These calculated values have been blurred a little, so none is exact.

Approximate PBE0 predicts the metastable transition level ε(+4/+3) measured from the VBM for a N_O center in monoclinic gallium oxide to be 1.24 eV.
System: a ScRh3/6H-SiC (0001) stack (remark: this method failed its lab check); functional: approximate r²SCAN with HSE06 band edges; n-type Schottky barrier height: about 0.9 eV.
The value we adopt for the approximate dielectric-dependent hybrid + SOC valence-band edge of the first layer above that of the second layer of the junction between β-AlGaO3 and β-Ga1.75Al0.25O3, strained to β-Ga2O3 (−201) (remark: this method failed a lab check: barrier for holes) is about -0.2 eV.
With approximate r²SCAN (VASP, relaxed), the ΔE_seg (bulk reference) for Sn for Si in plane 3 (site 1, with 4 Si as neighbours) at a contact of amorphous Ti0.50Si0.50 on Si, sample 11 is 0.06 eV.
When Pb in place of Ge at the interface of GaAs on Ge(110) (1.46×10¹⁴ per cm²) is treated with approximate r²SCAN, the energy of segregation from the germanium interior to the interface is about -0.17 eV.
The entry for tin incorporated on aluminum, gallium or indium sites at the interface between In0.5Al0.5As and the In0.5Ga0.5As(001) substrate (0.72×10¹⁴ cm⁻²) records the approximate r²SCAN bulk-to-interface segregation energy ΔE_seg (In0.5Al0.5As bulk reference) as -0.14 eV.
For the transition level ε(+3/+2) measured from the VBM of the Ag_Zn-N_O associate in wurtzite zinc oxide (P6_3mc), approximate r²SCAN yields -0.8 eV.
For the pairing energy for neutral defects (energy released on pairing) of the K_Sn-V_O associate in tetragonal tin monoxide, approximate HSE yields 0.1 eV.
The predicted bulk-to-interface segregation energy ΔE_seg (GaN bulk reference) for a substitutional In impurity (Al or Ga site) at the Al0.25Ga0.75N/GaN(0001) interface (0.71×10¹⁴ cm⁻²), using approximate r²SCAN, is -0.09 eV.
Our approximate r²SCAN+rVV10 with HSE06 band edges estimate of the valence-band edge of the film above that of the substrate for InGaAs2 (112) [zincblende (110)]/SrBiO3 (010) is 0.58 eV.
Estimated energy of the highest-lying transition state in which the impurity atom moves for Co-vacancy-assisted migration of Co-site W in hcp cobalt (P6_3/mmc) (approximate r²SCAN): 0.33 eV.
As for Ga on Si's site next to interstitial F in 4H-SiC (P63mc), the pairing energy for Ga_Si^{-1} + F_i^{+1} → (Ga_Si–F_i)^{0} (energy released on pairing) with approximate r²SCAN comes out at 0.6 eV.
